trigonal SrInAlGe2 (space group P3m1, trigonal) by ML-PBEsol => enthalpy of formation -0.36 eV/atom